A fitted model's guesses for possibly hypothetical materials

With ML-r2SCAN, without spin-orbit coupling, over all directions, we obtain for Zr2Ti4C3N12 in Immm a CBM effective mass of 1.15 m0.
Calculations on the crystalline Ti3NbC4/a-HfO2 interface with ML-DFT-r2SCAN (remark: a learned potential made the glass) yield a W_sep (unrelaxed) of 1.49 J/m^2.
With ML-DFT-r2SCAN, we obtain for the (10-11) surface of Hf5Si3B in P63/mcm an E_vac − E_F of 3.57 eV.
With ML-r2SCAN+rVV10, we obtain for Pa-3 RuSe2(100) on P21/c LaTaO4(001), fit 2 (remark: this method failed a lab check) an interfacial work of separation of 0.74 J/m^2.